We used a machine-learned model to estimate what the named method would give for every value below; these are not calculations or measurements. Some random noise has been added.

Within the estimated HSE06 approximation, the E_bind for neutral defects (energy released on pairing) for the oxygen–sulfur complex (Oᵢ–S(O)) in bixbyite indium(III) oxide takes the value 0.6 eV.
At the estimated HSE06 level, the complex binding energy (neutral pair from neutral constituents, isolated defects minus complex) for Pdᵢ-Mo(Si) in sinoite (disilicon dinitride oxide) is 4.4 eV.
Estimated HSE06 binding energy for neutral defects (isolated defects minus complex) for a vacancy of Si next to Li on Si's site in ZrSiO4 (I41/amd): 3.25 eV.
Checked the estimated HSE06 E_b for neutral defects (positive = bound) for interstitial niobium neighboring interstitial vanadium in sinoite (N2OSi2) and got about 2.47 eV.
Modelling the Si-C pair (Si_Cu–Cᵢ) in cuprite (Cu₂O) with estimated HSE06, one finds that the binding energy E_b (neutral defects, energy released on pairing) is 1.81 eV.
Estimated HSE06 | the nickel–gallium complex (NiLa–GaLa) in rhombohedral LAO (R$\bar{3}$c) | pairing energy (neutral defects, positive = bound) | 1.5 eV
Note that the estimated HSE06 binding energy (positive if they attract) (between neutral defects) for the Sb–Mn complex (Sb(O)–Mn(Sn)) in rutile tin dioxide is about 2.4 eV.
If you need the association energy (positive if bound) for neutral pair from neutral constituents for the Fe_Hf–La_Hf center in monoclinic HZO (Pc, chemically ordered alloy), estimated HSE06 gives about 0.56 eV.
Estimated HSE06 predicts the binding energy (positive if they attract) (between neutral defects) for Co on Ga's site next to Sc on Ga's site in zinc-blende GaAs (F-43m) to be 0.15 eV.
Property: binding energy (positive if they attract) (between neutral defects); system: a complex of a strontium vacancy and a molybdenum-for-strontium substitution in tetragonal O3SrTi (I4/mcm); estimated HSE06 value: about 3.0 eV.
Based on estimated HSE06, the complex binding energy (> 0 is attractive) for neutral pair from neutral constituents for the F-H pair (FN–HN) in BN (F-43m) is estimated at 2.5 eV.
When substitutional titanium on the tin site neighboring substitutional strontium on the tin site (Ti_Sn–Sr_Sn) in α-SnO is treated with estimated HSE06, the binding energy (positive if they attract) (between neutral defects) is 0.4 eV.
The association energy (neutral defects, positive means attraction) for the P–Ru complex (P_O–Ruᵢ) in α-quartz GeO₂, according to estimated HSE06, is 3.80 eV.
